Rough figures, taken from calculations and perturbed at random

approximate HSE06 gives the O-O pair (O_i–O_i) in o-hafnium(IV) oxide in Pca2_1, no. 29 (remark: O_i–O_i(-4) may not be converged) a (2-/4-) CTL above the VBM of 2.82 eV. approximate HSE06 predicts that the F-Nb pair (F_O–Nb_Zr) in baddeleyite (zirconium(IV) oxide) has a (2+/+) CTL above the VBM of 3.58 eV.